Note: every value here is a machine-learned estimate of the named method's result; none was calculated or measured. Some random noise has been added.

The estimated r²SCAN data give the segregation energy (best interface site versus semiconductor bulk, negative values favour pile-up) for substitutional N at an interface site in the HfGe/Si(111) stack (remark: an idealized interface) as -3.3 eV.
Estimated r²SCAN puts the interface segregation energy for an interface between a-Ba₀.₈La₀.₂O₁.₁ and Si(001) containing an extra Cr atom between lattice sites (remark: an idealized interface; a learned potential made the glass) at -1.1 eV.
The table lists the estimated r²SCAN work of adhesion (energy per area to part the interface into relaxed surfaces, leaving the impurity where the energy is lower) for an interface holding B at an areal density of 13.2 nm^-2 between Nb(110) and tetragonal zirconia-structured ZrO₂(101) (remark: not checked against measurements) as 1.2 J m-2.
The relaxed separation energy per unit area obtained with estimated r2SCAN+rVV10 for the Pd(111)/α-cristobalite-structured SiO₂(101) junction incorporating H impurities at 1.2e15 cm⁻² (remark: this method failed a lab check: a work of adhesion's change between two substrates) is 0.5 J m-2.
System: Pd-ended PdCoO₂(0001) covered first with B at 13.4 atoms per nm² and then with Pd(001) (remark: not checked against measurements); functional: estimated r²SCAN; work of separation (relaxed separated slabs minus the joined interface, per unit area, with the impurity on its preferred side): 4.22 J m-2.
Note that the estimated r²SCAN work of separation (relaxed separated slabs minus the joined interface, per unit area, with the impurity on its preferred side) for the Ni(111)/WO₃(010) junction incorporating an amount of F equivalent to 1/4 ML (remark: not checked against measurements) is about 0.8 J m-2.
The estimated r²SCAN prediction for the bulk-to-interface segregation energy of the H_i defect at the interface between a-In₀.₉P₀.₁O₁.₆ and Si(001) (remark: an idealized interface; a learned potential made the glass) is -1.66 eV.
Estimated HSE | substitutional La on the Sr site next to substitutional Sn on the Sr site (La_Sr–Sn_Sr) in antiferrodistortive strontium titanate | binding energy (positive if they attract) (between neutral defects) | 0.91 eV
Applied to an interface holding F at 1/2 monolayer coverage between RuAl(110) and YOF(0001) (remark: this method failed a lab check: a work of adhesion's change between two substrates), estimated r2SCAN+rVV10 gives the relaxed film-substrate work of separation as 0.40 J m-2.
For the binding energy of the complex (energy released on pairing) for neutral defects for W(Ge)-O(Ge) in zincblende GeSi (F4̄3m, ordered alloy), the estimated HSE value is 0.8 eV.
The estimated r²SCAN prediction for the segregation energy (final minus initial energy as the dopant leaves the semiconductor interior for the best interface site) of HfN (rock salt) on Si(110) with the C-on-Si substitution at the interface (remark: an idealized interface) is about -0.36 eV.
[estimated r2SCAN+rVV10] The work of separation for the interface between Al₃Sc(111) and TaSi₂(0001) containing 0.17 ML of B (remark: this method has passed no lab check, and failed one on pairs that react) is 3.3 J m-2.
The value we adopt for the estimated HSE pair binding energy (neutral pair from neutral constituents, energy cost of separating the pair) of Mg on La's site next to interstitial Zn in hexagonal La2O3 (P-3m1) is 4.94 eV.
The estimated r²SCAN result for the dopant segregation energy (best interface site relative to the semiconductor interior, negative if the interface is preferred) of the Os/Si(001) interface with an interstitial W atom (remark: an idealized interface) is -2.6 eV.
When Li(110) bonded to HfC(110) with O at 1 monolayer coverage in between (remark: this method has passed no lab check, and failed one on pairs that react) is treated with estimated r2SCAN+rVV10, the relaxed interfacial work of separation is about 1.8 J m-2.
Modelling one C atom in place of a host Mo atom immediately neighbouring the vanadium adatom in monolayer MoS₂ (remark: all defects neutral) with estimated HSE, one finds that the defect-defect binding energy is about 5.4 eV.
Modelling the Zn-Cu pair (Zn_Mo–Cu_i) in 2H-MoS2 with estimated HSE, one finds that the binding energy Eb (neutral defects, > 0 is attractive) is 1.4 eV.
The estimated r²SCAN result for the film-substrate work of separation (including relaxation, with the impurity remaining on the surface where it is more stable) of an interface holding a sheet density of 5.3e14 Mn atoms per cm² between Cu₃Au(111) and MgO(001) (remark: not checked against measurements) is about 1.0 J m-2.
